orthorhombic BaTi2Zn3 in Cmcm, orthorhombic was studied in ML-r²SCAN, where its elastic constant (C13) equals 34 GPa. Sr2Cu in C2/m was studied in ML-r2SCAN+rVV10, where its elastic constant (C13) equals 10 GPa. Within ML-r²SCAN, hexagonal Sc6CoP2 in P-62m, hexagonal is found to have an elastic constant (C13) of 61 GPa. rhombohedral MgMn6Ga2Sn3 in R-3m, rhombohedral was studied in ML-r²SCAN, where its elastic constant (C13) equals 27 GPa. Within ML-r2SCAN+rVV10 and r2SCAN, triclinic Sc8Ag2SnBi2S17 in P-1, triclinic is found to have an elastic constant (C13) of 43 GPa. monoclinic BiPS4 in P21/m, monoclinic was studied in ML-r²SCAN, where its elastic constant (C13) equals 14 GPa. tetragonal Mg3RuPt12 in P4/mmm, tetragonal was studied in ML-r²SCAN, where its elastic constant (C13) equals 174 GPa. NaCo2O4 in Pmmn was studied in ML-r2SCAN+U, where its elastic constant (C13) equals 41 GPa. Within ML-r²SCAN, orthorhombic Y2Cu2O5 in Pbam, orthorhombic is found to have an elastic constant (C13) of 95 GPa. Within ML-r²SCAN, Sr3MgCu7Au17 in I4/mmm is found to have an elastic constant (C13) of 89 GPa. trigonal Li2F in P-3m1, trigonal was studied in ML-r²SCAN, where its elastic constant (C13) equals 10 GPa. Within ML-r²SCAN, Sr6Ca2Bi7O24 in P4/mmm is found to have an elastic constant (C13) of 75 GPa. Within ML-r²SCAN, LuYMgS4 in P21/c is found to have an elastic constant (C13) of 50 GPa. monoclinic KMo3O9 in C2/m, monoclinic was studied in ML-r2SCAN+U, where its elastic constant (C13) equals 32 GPa. triclinic C10H10O5Ce in P-1, triclinic was studied in ML-r2SCAN+rVV10, where its elastic constant (C13) equals 14 GPa. Within ML-r²SCAN, tetragonal NbSnAl in P4/nmm, tetragonal is found to have an elastic constant (C13) of 63 GPa. monoclinic Ba3CuIn in C2/m, monoclinic was studied in ML-r²SCAN, where its elastic constant (C13) equals 9 GPa. Within ML-r²SCAN, LaY2Sc11CuPd in F-43m is found to have an elastic constant (C13) of 40 GPa. triclinic K4Ba3Re2O12 in P-1, triclinic was studied in ML-r²SCAN, where its elastic constant (C13) equals 37 GPa. Sc4CoAg2Al in R-3m was studied in ML-r²SCAN, where its elastic constant (C13) equals 50 GPa. monoclinic Ag3BiF8 in P2, monoclinic was studied in ML-r²SCAN, where its elastic constant (C13) equals 34 GPa. Within ML-r²SCAN, monoclinic ordered Ta0.5Nb0.5NO5 in Cm, monoclinic is found to have an elastic constant (C13) of 26 GPa. tetragonal Y2Co2AlPtZn2 in P-4m2, tetragonal was studied in ML-r²SCAN, where its elastic constant (C13) equals 81 GPa. Within ML-r²SCAN, K2AuHg in P21/m is found to have an elastic constant (C13) of 11 GPa. Within ML-PBEsol+U, BaBiCuFeO5 in P4mm is found to have an elastic constant (C13) of 48 GPa. Within ML-r²SCAN, Sc3Ni2Au in P-3m1 is found to have an elastic constant (C13) of 86 GPa. Within ML-r²SCAN, monoclinic La3Co2Mg2 in C2/m, monoclinic is found to have an elastic constant (C13) of 25 GPa. Within ML-r2SCAN+U, ZnCoSnF6 in P312 is found to have an elastic constant (C13) of 65 GPa. Within ML-r²SCAN, IrP3O9 in C2/c is found to have an elastic constant (C13) of 32 GPa. tetragonal Fe8Pd in I4/mmm, tetragonal was studied in ML-r²SCAN, where its elastic constant (C13) equals 154 GPa. monoclinic Y2NiCu2 in C2/m, monoclinic was studied in ML-r²SCAN, where its elastic constant (C13) equals 64 GPa. CdScGaS4 in Pnma was studied in ML-r²SCAN, where its elastic constant (C13) equals 51 GPa.